- BaSb2O(BO3)2 (space group Pnma): ML-DFT-r2SCAN (remark: without LO-TO splitting) highest zone-center phonon 1410 cm-1
- ordered In<sub>0.5</sub>Al<sub>1.5</sub>S<sub>3</sub> (space group P3<sub>1</sub>, no. 144): ML-DFT-r2SCAN (remark: without LO-TO splitting) highest zone-center phonon 502 cm-1
- RuSn<sub>2</sub> (space group Pnnm, no. 58): ML-DFT-r2SCAN (remark: without LO-TO splitting) highest zone-center phonon 230 cm-1
- SrSc2O2 (space group R-3m): ML-DFT-r2SCAN (remark: without LO-TO splitting) highest zone-center phonon 478 cm-1
- DySiGeBiO<sub>6</sub> (space group P-1, no. 2): ML-DFT-r2SCAN (remark: without LO-TO splitting) highest zone-center phonon 980 cm-1
- Y<sub>2</sub>MgSiO<sub>6</sub> (space group Cmc2<sub>1</sub>, no. 36): ML-r²SCAN+U (remark: without LO-TO splitting) highest zone-center phonon 941 cm-1
- Ti<sub>5</sub>Mg<sub>9</sub> (space group P1, no. 1): ML-r²SCAN+U (remark: without LO-TO splitting) highest zone-center phonon 322 cm-1
- TaMg<sub>2</sub>InO<sub>4</sub> (space group P-3m1, no. 164): ML-DFT-r2SCAN (remark: without LO-TO splitting) highest zone-center phonon 692 cm-1